Surrogate-model predictions

TiC (100)/PbSe (100) stack by ML-estimated r2SCAN+rVV10 (remark: this method failed a lab check: work of separation) -> work per unit area to separate the interface into two free surfaces 0.81 J/m²
IrAs3 (110)/TiCoSb (110) stack by ML-estimated r2SCAN+rVV10 -> work per unit area to separate the interface into two free surfaces 2.79 J/m²
ZrH2 (101)/PdCu3 (100) stack by ML-estimated r2SCAN+rVV10 -> work per unit area to separate the interface into two free surfaces 2.74 J/m²
Fd-3m SrPd2(111) on P63/mmc Zr(0001) by ML-estimated r2SCAN+rVV10 -> work per unit area to separate the interface into two free surfaces 2.5 J/m²